PtSb2S5 (space group R-3m); ML-HSEsol; formation energy -0.22 eV atom⁻¹
Li3GaGe2 (space group P-3m1), (20-21) surface; ML-r²SCAN+rVV10; electron work function 3.54 eV
Hg2MgZnSeS3 (space group P1); ML-G0W0 with spin-orbit coupling; estimated band-gap energy 1.93 eV
PdBi2/1L-SnSe junction; ML-r²SCAN+rVV10 with HSE06 band edges (remark: this method failed a lab check); Schottky barrier Φn 0.60 eV
Sm12CrIrRu3 (space group R-3m); ML-r2SCAN; intraband plasma frequency 1.82 eV
vanadium yttrium titanium carbide V4YTiC2 (space group P-6m2), neutral missing Y atom (Va_{Y}), Y-rich growth conditions; ML-r2SCAN; E_f 3.05 eV
PtIr3 (space group Pm-3m), neutral Ir vacancy, Ir-rich; ML-r2SCAN; E_f 1.14 eV
RbBaPb2Hf2TiTaS12 (space group Pm); ML-HSE06; estimated band-gap energy 1.19 eV